Surrogate-model predictions

1. HfO₂ (Pca2₁, orthorhombic), Al_Hf-Be_Hf pair: estimated HSE06 hybrid DFT binding energy for neutral pair from neutral constituents (energy released on pairing) 1.45 eV